Machine-learning estimates for materials that may not exist (not simulated directly):

* Al₀.₄₈Te₀.₂₉Mg₀.₂₃O₁.₅₃ glass: ML-DFT (r2SCAN) (remark: a learned potential made the glass) ε(0) 11.2
* Ge₀.₄₁Zn₀.₃₁Ga₀.₂₂Sn₀.₀₆O₁.₅₈ glass: ML-DFT (r2SCAN) (remark: a learned potential made the glass) ε(0) 10.5
* Ge₁₈Se₅₄Te₂₈ glass: ML-DFT (r2SCAN) (remark: a learned potential made the glass) ε(0) 13.2
* amorphous Nb57Cu43 oxide: ML-DFT (r2SCAN) (remark: a learned potential made the glass) ε(0) 21.2
* Al₀.₄Lu₀.₃₇Hf₀.₂₃O₁.₆₁₅ glass: ML-DFT (r2SCAN) (remark: a learned potential made the glass) ε(0) 13.4
* amorphous Si84Ni8Ca8 oxide: ML-DFT (r2SCAN) (remark: a learned potential made the glass) ε(0) 4.78
* Sn₀.₅₅Al₀.₃₅Ga₀.₁O₁.₇₇₅ glass: ML-DFT (r2SCAN) (remark: a learned potential made the glass) ε(0) 12.6
* Ta₀.₅₅Sr₀.₄₅O₁.₈₂₅ glass: ML-DFT (r2SCAN) (remark: a learned potential made the glass) ε(0) 14.4
* S₄₃Te₄₃Zn₁₄ glass: ML-DFT (r2SCAN) (remark: a learned potential made the glass) ε(0) 22.3
* amorphous Ge25Si6Se69: ML-DFT (r2SCAN) (remark: a learned potential made the glass) ε(0) 7.41
* Zn₀.₅₁Mg₀.₂₆W₀.₂₃O₁.₄₆ glass: ML-DFT (r2SCAN) (remark: a learned potential made the glass) ε(0) 12.7
* Ge₃₄P₁₅Se₇Te₄₄ glass: ML-DFT (r2SCAN) (remark: a learned potential made the glass) ε(0) 24.8
* amorphous Si61Pd39 oxide: ML-DFT (r2SCAN) (remark: a learned potential made the glass) ε(0) 6.60
* amorphous Ti74La20Au6 oxynitride with 41% N: ML-DFT (r2SCAN) (remark: a learned potential made the glass) ε(0) 32.8
* SiAlOxNy glass (Si:Al = 88:12, O:N = 65:35): ML-DFT (r2SCAN) (remark: a learned potential made the glass) ε(0) 5.84
* amorphous La42Co36Nb22 oxide: ML-DFT (r2SCAN) (remark: a learned potential made the glass) ε(0) 21.0